Surrogate-model predictions

| formula | space group | system | theory | result |
|---|---|---|---|---|
| 4H-carborundum | - | defect pair of a Si-on-C antisite and a Mg dopant on a Si site | ML-predicted HSE06 | binding energy (positive means attraction) for Mg_Si^• + Si_C^• + h⁺ → (Mg_Si–Si_C)^••• 2.82 eV |
| monoclinic hafnium(IV) oxide | - | defect pair of a native O interstitial and a Lu dopant on a Hf site | surrogate HSE06 | binding energy (positive means attraction) for Lu_Hf′ + O_i^× → (Lu_Hf–O_i)′ 0.3 eV |
| monoclinic zirconium(IV) oxide | P2_1/c, #14 | defect pair of a vanadium interstitial and a Sr dopant on a Zr site | ML-predicted HSE06 | binding energy (positive means attraction) for EF = Ev + Eg/2 1.33 eV |